Mn2HfSe6 (C2/m) was studied in ML-r2SCAN+rVV10, where its ρ<sub>calc</sub> equals 6.1 g cm⁻³.
Within ML-r2SCAN+rVV10, against HSE06's band edges, an Ag-on-Cd substitution (Ag<sub>Cd</sub>) in Be<sub>2</sub>ZnCd<sub>3</sub>S<sub>6</sub> (I-42d) is found to have a depth ΔE of the deepest defect level from the closer of E<sub>c</sub> and E<sub>v</sub> of 1.0 eV.